Values estimated by a neural network (not simulated directly):

formula	symmetry	functional	result
Sc2CrB2	P4/mbm	ML-r2SCAN	plasma energy 2.42 eV
Ca2AlBi6	C2/m	ML-r2SCAN+rVV10	plasma energy 3.83 eV
Sn3Te2Se	Immm	ML-r2SCAN+rVV10	plasma energy 1.20 eV
Ba2AlPt3Sb4	P-4m2	ML-r2SCAN+rVV10	plasma energy 3.55 eV
YHf2Cu4Si4	Immm	ML-r2SCAN	plasma energy 3.43 eV
Bi4SeS2	R-3m	ML-r2SCAN	plasma energy 1.24 eV
Ta4ReB	P4/mcc	an ML model of the bands' velocities (r2SCAN, with PBEsol's spin-orbit correction)	unscreened plasma frequency ω_p from the r²SCAN functional 3.29 eV
LaPt2Al	R-3m	ML-r2SCAN	plasma energy 5.01 eV
Sr2IrGe2	C2/m	ML-r2SCAN	plasma energy 2.62 eV
Sb2TeAs3Rh16	Immm	ML-r2SCAN	plasma energy 3.14 eV
Ta4V2AsN3	P3m1	ML-r2SCAN	plasma energy 3.00 eV
Ca2ScMnGa9Rh2	Pnma	an ML model of the bands' velocities (r2SCAN, with PBEsol's spin-orbit correction)	unscreened plasma frequency ω_p from the r²SCAN functional 2.35 eV